Estimated by a model fitted to DFT

Formula; Case; Functional; Migration enthalpy [eV]
SiC; I(i), q = -1, 3C; estimated r2SCAN; 1.46